Machine-learning estimates (not first-principles results).

[ML-r2SCAN with HSE06 band edges] TiPt3 on CdS(000-1) (remark: this method failed a lab check): electron barrier = 0.59 eV